Rough figures, taken from calculations and perturbed at random.

Density functional theory with approximate DFT (r2SCAN) puts the segregation energy at the deepest site for ruthenium containing dissolved indium at 400 kelvin at -0.8 eV.
System: the Si0.5Ge0.5/Si(111) heterostructure with an interfacial Ge or Si atom replaced by C (1.95×10¹⁴ atoms/cm²) (remark: the alloy is an ordered stand-in); functional: approximate hybrid DFT (HSE06); energy relative to the main interface site (in place of Si, in the first atomic layer of Si0.5Ge0.5): about 0.02 eV.
At the approximate r2SCAN with HSE06 band edges level, the hole barrier for the interface between Ti2N and ZnS (001) (remark: this method failed its lab check) is about 2.04 eV.
With exchange and correlation described by approximate DFT (r2SCAN), the segregation energy (from the interior of Si0.75Ge0.25) for the Si0.75Ge0.25/Si(001) heterostructure with an interfacial Ge or Si atom replaced by Zn (1.69×10¹⁴ atoms/cm²) (remark: the alloy is an ordered stand-in) is 0.10 eV.
If approximate r2SCAN+rVV10 with HSE06 band edges is used for HgI2 on Mo0.75W0.25S2, the resulting electron barrier from the lower sheet into the upper is 0.4 eV.
Within the approximate r2SCAN+rVV10 approximation, the work of separation for the AlAs (110) (F-43m)/AgIn5Se8 (001) (P-42m) interface takes the value 0.14 J/m².
The short answer is that the approximate DFT (r2SCAN) binding energy (positive if they attract) (Zr_Sc(+1) + v_O(+2) → Zr_Sc–v_O(+3)) for Zr on Sc's site next to a vacancy of O in cubic Sc2O3 (Ia-3) is -0.62 eV.
The approximate DFT (r2SCAN) number for the unrelaxed work of separation of Al3Co on amorphous HfO2 (remark: a learned potential made the glass) is about 1.9 J/m².
The entry for the Si_La-V_O associate in hexagonal lanthanum(III) oxide (P-3m1, #164) records the approximate hybrid DFT (HSE06) transition level below conduction band (+2/+1) as 1.51 eV.
The value we adopt for the approximate DFT (r2SCAN) segregation energy (from the interior of Si) of Br as an interstitial at the interface of Si0.75Ge0.25 on Si(110) (0.6×10¹⁴ per cm²) (remark: another sort of site lies lower; the alloy is an ordered stand-in) is about -0.05 eV.
At the approximate DFT (r2SCAN) level, the lowest energy found relative to the nearest pair (charge -3, 3.81 Å apart) for the F_O-V_Sn associate in rutile stannic oxide (remark: F_O–v_Sn can rearrange into a lower defect) is 1.5 eV.
Entry for the interface between Pt2Si and Ge (111): approximate r2SCAN with HSE06 band edges hole barrier = -0.15 eV.
Our approximate DFT (r2SCAN) estimate of the segregation energy (from the interior of Si0.5Ge0.5) for the Si0.5Ge0.5/Si(110) heterostructure with an interfacial Ge or Si atom replaced by Tl (1.19×10¹⁴ atoms/cm²) (remark: the alloy is an ordered stand-in) is about 0.0 eV.
Next is V_Cu-mediated Co_Cu diffusion in fcc copper, where approximate DFT (r2SCAN) puts the top of the highest hop in which the guest moves at about 0.80 eV.
